Surrogate-model predictions

Task: estimate the surrogate r2SCAN+rVV10 result for Zr(10-11) (P63/mmc) grown on Rb2P3(111) (Fmmm) (remark: this method failed a lab check: work of separation).
Answer: interfacial work of separation 1.98 J/m²

Task: estimate the surrogate r2SCAN+rVV10 result for P63/mmc TiSe(10-10) on R-3c Zr3O(0001).
Answer: interfacial work of separation 2.53 J/m²